Values estimated by a neural network for materials that may not exist

Ni3RhSc4 (R3) | ML-r2SCAN | interband part of Im ε(ω) at a photon energy of 0.75 eV 47.7